Neural-network predictions for real and hypothetical materials (not first-principles results)

Calculations on Cr6Co16Si7 (Fm-3m) with ML-r2SCAN yield a phonon free energy at 1000 K of -279 meV/atom.
Calculations on MgBi2O4 (Imma) with ML-r2SCAN yield a phonon free energy at 1000 K of -293 meV/atom.
Calculations on AsCuO$_{3}$ (Pnma) with ML-r2SCAN yield a phonon free energy at 1000 K of -249 meV/atom.
Calculations on Ni6YGa(BO3)6 (R-3) with ML-r2SCAN yield a phonon free energy at 1000 K of -131 meV/atom.
Calculations on Ba$_{3}$Se$_{2}$Te (C2/c) with ML-r²SCAN+rVV10 yield a phonon free energy at 1000 K of -539 meV/atom.
Calculations on Cu$_{2}$NiSiSe$_{4}$ (I-42m) with ML-r2SCAN yield a phonon free energy at 1000 K of -400 meV/atom.
With ML-r²SCAN+U+rVV10, we obtain for BeZn$_{3}$H$_{8}$ (R-3m) a phonon free energy at 1000 K of -56 meV/atom.
Calculations on MoH2C4PO4 (Cmce) with ML-r²SCAN+rVV10 yield a phonon free energy at 1000 K of -110 meV/atom.
With ML-r2SCAN, we obtain for FeCo$_{6}$Ga$_{5}$ (Cmmm) a phonon free energy at 1000 K of -333 meV/atom.
Calculations on ZnCl2 (R-3m) with ML-r²SCAN+U+rVV10 yield a phonon free energy at 1000 K of -400 meV/atom.
Calculations on BaPd2S3 (P-4m2) with ML-r2SCAN yield a phonon free energy at 1000 K of -387 meV/atom.
Calculations on Mo$_{3}$Pd$_{13}$Rh$_{23}$ (P-6m2) with ML-r2SCAN yield a phonon free energy at 1000 K of -392 meV/atom.
With ML-r2SCAN, we obtain for sodium wolframate (Na$_{2}$WO$_{4}$) (C222$_{1}$) a phonon free energy at 1000 K of -274 meV/atom.
Calculations on CuTi$_{6}$O$_{4}$V$_{8}$H$_{4}$ (P-1) with ML-r²SCAN+rVV10 yield a phonon free energy at 1000 K of -187 meV/atom.
Calculations on KLaZnTe$_{3}$ (Cmcm) with ML-r²SCAN+rVV10 yield a phonon free energy at 1000 K of -534 meV/atom.
Calculations on TiIn$_{2}$O$_{3}$F$_{4}$ (P3m1) with ML-r²SCAN+rVV10 yield a phonon free energy at 1000 K of -249 meV/atom.